1L WSSe (S side down)/cobalt disilicide (110); ML-r2SCAN+rVV10 with HSE06 band edges (remark: this method failed a lab check); electron barrier: 0.58 eV
1L antimonene/palladium(100); ML-r2SCAN+rVV10 with HSE06 band edges (remark: this method failed a lab check); electron barrier: 1.02 eV
monolayer SnS2 on Nb(110); ML-r2SCAN+rVV10 with HSE06 band edges (remark: this method failed a lab check); electron barrier: 1.06 eV
1L zirconium nitride chloride/zinc(0001); ML-r2SCAN+rVV10 with HSE06 band edges (remark: this method failed a lab check); electron barrier: 0.20 eV
1L platinum disulfide/zirconium silicon sulfide; ML-r2SCAN+rVV10 with HSE06 band edges (remark: this method failed a lab check); electron barrier: 0.72 eV
1L gallium telluride/Ti3C2Cl2; ML-r2SCAN+rVV10 with HSE06 band edges (remark: this method failed a lab check); electron barrier: 1.04 eV
1L zirconium trisulfide/ruthenium(10-11); ML-r2SCAN+rVV10 with HSE06 band edges (remark: this method failed a lab check); electron barrier: 0.12 eV
1L arsenene/CuZn(110); ML-r2SCAN+rVV10 with HSE06 band edges (remark: this method failed a lab check); electron barrier: 0.59 eV
1L molybdenum ditelluride/zirconium ditelluride; ML-r2SCAN+rVV10 with HSE06 band edges (remark: this method failed a lab check); electron barrier: 1.17 eV
1L tin selenide/hafnium ditelluride; ML-r2SCAN+rVV10 with HSE06 band edges (remark: this method failed a lab check); electron barrier: 1.44 eV
monolayer GaSe on PdBi2; ML-r2SCAN+rVV10 with HSE06 band edges (remark: this method failed a lab check); electron barrier: 0.51 eV
1L bismuth oxybromide/cadmium(0001); ML-r2SCAN+rVV10 with HSE06 band edges (remark: this method failed a lab check); electron barrier: -0.45 eV
1L palladium diselenide/platinum(111); ML-r2SCAN+rVV10 with HSE06 band edges (remark: this method failed a lab check); electron barrier: 1.05 eV
1L tin diselenide/yttrium(10-10); ML-r2SCAN+rVV10 with HSE06 band edges (remark: this method failed a lab check); electron barrier: 0.24 eV
1L bismuth telluride/silver(100); ML-r2SCAN+rVV10 with HSE06 band edges (remark: this method failed a lab check); electron barrier: -0.81 eV
1L molybdenum disulfide/Cu3Au(111); ML-r2SCAN+rVV10 with HSE06 band edges (remark: this method failed a lab check); electron barrier: 0.50 eV
1L gallium(II) sulfide/yttrium(10-10); ML-r2SCAN+rVV10 with HSE06 band edges (remark: this method failed a lab check); electron barrier: 1.68 eV
1L h-BN/tantalum disulfide; ML-r2SCAN+rVV10 with HSE06 band edges (remark: this method failed a lab check); electron barrier: 3.99 eV
monolayer SnS2 on Zn(0001); ML-r2SCAN+rVV10 with HSE06 band edges (remark: this method failed a lab check); electron barrier: 0.16 eV
1L tungsten disulfide/zirconium nitride (100); ML-r2SCAN+rVV10 with HSE06 band edges (remark: this method failed a lab check); electron barrier: 0.20 eV
1L palladium diselenide/osmium(0001); ML-r2SCAN+rVV10 with HSE06 band edges (remark: this method failed a lab check); electron barrier: 1.10 eV
1L antimonene/molybdenum(111); ML-r2SCAN+rVV10 with HSE06 band edges (remark: this method failed a lab check); electron barrier: 1.03 eV
1L phosphorene/tin(101); ML-r2SCAN+rVV10 with HSE06 band edges (remark: this method failed a lab check); electron barrier: 0.46 eV
monolayer ZrNCl on AuIn2(111); ML-r2SCAN+rVV10 with HSE06 band edges (remark: this method failed a lab check); electron barrier: 0.16 eV
1L tin disulfide/Cu3Au(111); ML-r2SCAN+rVV10 with HSE06 band edges (remark: this method failed a lab check); electron barrier: 0.18 eV
1L hafnium diselenide/1T-TaS2; ML-r2SCAN+rVV10 with HSE06 band edges (remark: this method failed a lab check); electron barrier: 0.46 eV
1L MoSi2N4/iridium(100); ML-r2SCAN+rVV10 with HSE06 band edges (remark: this method failed a lab check); electron barrier: 1.28 eV
1L WSi2N4/cobalt(0001); ML-r2SCAN+rVV10 with HSE06 band edges (remark: this method failed a lab check); electron barrier: 1.01 eV
monolayer Bi2Se3 on Mo(110); ML-r2SCAN+rVV10 with HSE06 band edges (remark: this method failed a lab check); electron barrier: -0.48 eV
monolayer WS2 on Ti2CCl2; ML-r2SCAN+rVV10 with HSE06 band edges (remark: this method failed a lab check); electron barrier: 0.94 eV
monolayer h-BN on MoSi2(110); ML-r2SCAN+rVV10 with HSE06 band edges (remark: this method failed a lab check); electron barrier: 2.61 eV
1L germanium selenide/palladium(110); ML-r2SCAN+rVV10 with HSE06 band edges (remark: this method failed a lab check); electron barrier: 1.00 eV